Estimates, from a fitted model

For each compound: ML-estimated lattice constant a [angstroms]; ML-estimated formation enthalpy [eV/atom]; ML-estimated bulk modulus [GPa]; ML-estimated shear modulus G [GPa]; ML-estimated heat conductivity [W/m·K]
Na2Cr3Se3 (P-6m2), 3.855 -0.78 45.3 22.2 2.72
cubic TaScPr2O7 (Fd-3m, No. 227), 9.71 -3.7 156 84 1.33
tetragonal RhF2 (P4_2/mnm, No. 136), 4.793 -1.7 115 28.4 16.0
tetragonal CaSmAsO (P4/nmm, No. 129), 4.202 -2.5 79 43.1 3.19
tetragonal PrCuTe4 (P4/nbm, No. 125), 6.41 -0.80 46.1 24.2 1.20
AgPF6 (R-3), 5.844 -2.4 18.1 6.1 0.84
hexagonal GaEuN (P6_3/mmc, No. 194), 3.931 -0.9 78 48.3 3.87
cubic Sr8Ga9.19Ge36.81 (Pm-3n, No. 223), 9.93 -0.27 58 28.6 7.5
tetragonal HfHoGe (P4/nmm, No. 129), 4.054 -0.80 93 51 10.3
Mg(ZnP)2 (P-3m1), 3.968 -0.55 72 41.3 3.55
cubic RuNi2CdO6 (Fm-3m, No. 225), 5.861 -1.2 166 57 3.92
trigonal CuSbP2Se6 (P-31c, No. 163), 6.70 -0.19 30.5 12.8 1.47
cubic La2Hf1.15Zr0.85O7 (Fd-3m, No. 227), 11.04 -3.9 165 88 1.71
K4BaI6 (R-3c), 11.34 -1.8 12.5 6.4 0.69
tetragonal Sc2B2Ir5Ru (P4/mbm, No. 127), 9.20 -0.72 279 129 12.2
B0.24Rh0.1275V0.0425Zr0.17Mn0.17Co0.17Fe0.08 (P63/mmc), 7.03 -0.53 199 99 8.5